MgCa4Si2N6 (space group #70) (at 300 kelvin) was studied in ML-r2SCAN meta-GGA, where its median vg of heat-carrying phonons equals 3.26 km/s. Within ML-r²SCAN and HSE06, AlMnY3Se7 (space group #173) is found to have a maximum e31,f of 0.51 C m⁻². Within ML-r2SCAN meta-GGA, HfMgN2 (space group #62) is found to have a stabilisation energy of the hole polaron of 95 meV. Within ML-r²SCAN+SOC, Cu2Ba2Te2Se (space group #12) is found to have a r2SCAN band gap with spin-orbit coupling of 0.93 eV. Os4TbAs12 (space group #204) was studied in ML-r2SCAN meta-GGA, where its A^U equals 0.095. AgZnRhNb (space group #47) was studied in ML-r2SCAN meta-GGA, where its energy of the lowest plasmon mode equals 12.6 eV. Within ML-r2SCAN meta-GGA, BaInF5 (space group Immm) is found to have an A^U of 9.7. Within ML-r²SCAN+rVV10, Sr3SiO(010) on SrTiO3(110), fit 2 is found to have an interface dipole of -1.57 eV.